{"formula": "Mo3Si/GaP(110) interface", "xc": "ML-r2SCAN", "interfacial energy [J/m²]": 1.4}
{"formula": "amorphous SiO2/HfO2 stack with an oxide layer whose cations are 50% beryllium and 50% niobium at a combined areal density of 10.9×10¹⁴ cm⁻²", "xc": "ML-r2SCAN", "remark": "a learned potential made the glass; this method failed a lab check; the HfO2 is largely crystalline", "gate threshold voltage shift [V]": -0.03}
{"formula": "V2CoSr4Ga", "sg": "C2/m", "xc": "ML-r2SCAN", "formation enthalpy [eV atom⁻¹]": 0.0}
{"formula": "BaIn2O3", "sg": "P6322", "case": "neutral V_O, oxygen-rich environment", "xc": "ML-r2SCAN", "defect formation energy [eV]": 3.9}